Hf₃Mg₆B₂Pd₈W (Imm2, orthorhombic) was studied in ML-DFT (r2SCAN), where its longitudinal wave velocity equals 4.69 km s⁻¹. Within ML-DFT (r2SCAN), Sc₃NbAu₃Sn₂ (P6̄2m, hexagonal) is found to have a density of states at the Fermi level with spin-orbit coupling of 0.492 per eV per atom. Within ML-DFT (r2SCAN), ScMg2B (P4/mmm) is found to have a product of resistivity and electron mean free path along the least favourable axis of 20.0 ×10⁻¹⁶ Ω m². Al3VO6 (P2/c) was studied in ML-r2SCAN+U shifted to the HSE06 gap, where its estimated offset of the absorption onset above the band gap equals 0.140 eV. Within ML-DFT (r2SCAN), Na2GeSe3 (C2/m) is found to have a magnetic moment per atom of 0.000 Bohr magnetons per atom. Within ML-DFT (r2SCAN), Zr₃Mn₂Ru (P4/mmm, tetragonal) is found to have an absorption cross section per unit volume of a small sphere in water from 700 to 1350 nm of 5.36 μm²/μm³. Within ML-r2SCAN+rVV10 shifted to the HSE06 gap, CsRb8Li3ErTm3Sb8 (Cm) is found to have a direct optical absorption onset E_onset at 1 μm⁻¹ of 1.89 eV. Within ML-DFT (r2SCAN), Ti₃Rh₄Ag (R3̄m, rhombohedral) is found to have a N(E_F) of 0.75 per eV per atom. Sc₂NiPdC (Cmm2, orthorhombic) was studied in ML-DFT (r2SCAN), where its ε″ (interband, 1.25 eV) equals 22.0. MgTiAlV₂Co (R32, rhombohedral) was studied in ML-DFT (r2SCAN), where its magnitude of the spin polarisation of the Fermi-level density of states equals 1.3 %. Tl₂InGaBr₄ (P2/m, monoclinic) was studied in ML-r2SCAN+rVV10 shifted to the HSE06 gap, where its direct-transition absorption coefficient α(589 nm) equals 1.4 per μm. the Cs₃Ag₃SeS₂ (010) surface (Ima2, orthorhombic) was studied in ML-r2SCAN+rVV10, where its estimated E_g(surface) equals 1.67 eV. CaPt₆CuP₂ (P6/mmm, hexagonal) was studied in ML-DFT (r2SCAN), where its ε″ (interband, 1.25 eV) equals 31.2. Within ML-DFT (r2SCAN), BaAg₃O₄ (P1̄, triclinic) is found to have a bulk modulus −V(∂P/∂V) of 66 GPa. Co3(PO4)2 (P21/c) was studied in ML-r2SCAN + spin-orbit coupling, where its valence-band spin-splitting energy equals 0.00 meV. Within ML-DFT (r2SCAN), ScGaRu₂ (Pmma, orthorhombic) is found to have a N(E_F) of 0.74 per eV per atom.